monoclinic Tl2UGeTe4 (P2/m, #10) by ML-HSE06 hybrid DFT -> predicted least direct gap 1.10 eV
trigonal RbMnPuO6 (P312, #149) by ML-r2SCAN meta-GGA -> predicted least direct gap 1.12 eV
orthorhombic Ag2Y2P2S11 (Pnma, #62) by ML-r²SCAN+rVV10 -> predicted least direct gap 2.08 eV
tetragonal Sr3In2F12 (P4/mbm, #127) by ML-r2SCAN meta-GGA -> predicted least direct gap 5.67 eV
monoclinic Gd2SiAt2 (C2/c, #15) by ML-r²SCAN+rVV10 -> predicted least direct gap 0.25 eV
trigonal Sr3SnO2F6 (P-3m1, #164) by ML-r²SCAN+rVV10 -> predicted least direct gap 4.11 eV
orthorhombic tetrafluorosilane (SiF4) (Ccce, #68) by ML-r²SCAN+rVV10 -> predicted least direct gap 8.09 eV
PrZnSbO (P4/nmm) by ML-r2SCAN meta-GGA (remark: 4f levels left out) -> predicted least direct gap 0.42 eV
orthorhombic Li2PbPdO4 (Pmn21, #31) by ML-r2SCAN meta-GGA -> predicted least direct gap 1.48 eV
tetragonal BeTiTeO6 (P42nm, #102) by ML-r2SCAN meta-GGA -> predicted least direct gap 2.19 eV
rhombohedral ScAl4In7Sb12 (R3, #146) by ML-r2SCAN meta-GGA -> predicted least direct gap 0.91 eV
Tl2Be(O2)Cl4 (I4/mmm) by ML-HSE06 hybrid DFT -> predicted least direct gap 2.83 eV